InSb/In0.375Al0.5625Ga0.0625N heterostructure, strained to In0.125Al0.875N (10−10) by ML-HSE06 + spin-orbit coupling (remark: this method failed a lab check) → electron barrier from the first layer into the second 0.41 eV
Al0.75Ga0.25As0.375Sb0.625/Al0.5625In0.4375As heterostructure, strained to InP (001) by ML-HSE06 + spin-orbit coupling (remark: this method failed a lab check) → electron barrier from the first layer into the second -0.42 eV